Surrogate-model predictions

## body-centered cubic Li (110) deposited on rhombohedral Al₂O₃ (0001)
ML-predicted r2SCAN+rVV10 results
remark: this method failed a lab check: work of separation
work of separation: 2.11 J/m²

## Pm-3m HfRu(100) on P4/mmm K2PdCl4(001)
ML-predicted r2SCAN+rVV10 results
remark: this method failed a lab check: work of separation
work of separation: 1.49 J/m²

## P-6m2 WN(10-10) on Pbcn FeAl3Si2(001)
ML-predicted r2SCAN+rVV10 results
work of separation: 2 J/m²

## cubic TiN (100) deposited on cubic V₃Si (110)
ML-predicted r2SCAN+rVV10 results
work of separation: 3.63 J/m²

## Nb (110)/CaTiO₃ (001) interface
ML-predicted r2SCAN+rVV10 results
remark: this method failed a lab check: a work of adhesion's change between two substrates
work of separation: 2.06 J/m²

## P63/mmc Hf3Al3C5(0001) on Pnma PtSi(011)
ML-predicted r2SCAN+rVV10 results
work of separation: 2.9 J/m²

## tetragonal NbTe₄ (110) deposited on tetragonal BaAu₂O₄ (112)
ML-predicted r2SCAN+rVV10 results
remark: this method failed a lab check: work of separation
work of separation: 1.54 J/m²

## B2 TbZn (110) deposited on monoclinic CoGe (110)
ML-predicted r2SCAN+rVV10 results
work of separation: 3 J/m²

## P63/mmc Hf2S(0001) on R-3m Bi2GeTe4(0001)
ML-predicted r2SCAN+rVV10 results
remark: this method failed a lab check: work of separation
work of separation: 2.13 J/m²

## α-Ge₃N₄ (101̄0) deposited on orthorhombic ZnSb (010)
ML-predicted r2SCAN+rVV10 results
work of separation: 1.65 J/m²

## tetragonal Zr₂Si (101) deposited on tetragonal Sr₂ZnN₂ (110)
ML-predicted r2SCAN+rVV10 results
remark: this method failed a lab check: work of separation
work of separation: 1.81 J/m²

## H-phase Ti₂AlN (0001) deposited on face-centered cubic Au (100)
ML-predicted r2SCAN+rVV10 results
work of separation: 4.51 J/m²

## I41/amd HfSiO4(110) on I-42m Cu2CdSiTe4(001)
ML-predicted r2SCAN+rVV10 results
work of separation: 0.35 J/m²

## cubic Sr₃SnO (110) deposited on cubic ZnS (110)
ML-predicted r2SCAN+rVV10 results
remark: this method failed a lab check: work of separation
work of separation: 1.05 J/m²

## R-3m Ti8C5(01-12) on Pnnm CuSe2(101)
ML-predicted r2SCAN+rVV10 results
work of separation: 3.62 J/m²

## Ag (001)/RuO₂ (100) interface
ML-predicted r2SCAN+rVV10 results
remark: this method has passed no lab check, and failed one on pairs that react
work of separation: 1.31 J/m²

## hexagonal LaCu₂ (101̄1) deposited on orthorhombic ScAlN₂ (010) [wurtzite (10-10)]
ML-predicted r2SCAN+rVV10 results
remark: this method failed a lab check: work of separation
work of separation: 1.8 J/m²

## cubic CoGa (110) deposited on tetragonal Sn (101)
ML-predicted r2SCAN+rVV10 results
work of separation: 1.96 J/m²

## hexagonal NbN (101̄2) deposited on hexagonal BN (0001)
ML-predicted r2SCAN+rVV10 results
remark: this method failed a lab check: work of separation
work of separation: 0.87 J/m²

## tetragonal Y₂BiO₂ (103) deposited on orthorhombic CuSe₂ (010)
ML-predicted r2SCAN+rVV10 results
work of separation: 0.82 J/m²

## cubic TaC (100) deposited on monoclinic Sr₂Ru₃O₁₀ (101̄)
ML-predicted r2SCAN+rVV10 results
work of separation: 2.79 J/m²

## P63/mmc InSe(0001) on Fm-3m ZrO2(110)
ML-predicted r2SCAN+rVV10 results
work of separation: 0.52 J/m²

## monoclinic Nb₂Se₃ (101̄) deposited on tetragonal Ti₅Se₄ (100)
ML-predicted r2SCAN+rVV10 results
work of separation: 0.76 J/m²

## Mg (0001)/Cu₂O (111) interface
ML-predicted r2SCAN+rVV10 results
remark: this method failed a lab check: a work of adhesion's change between two substrates
work of separation: 2.34 J/m²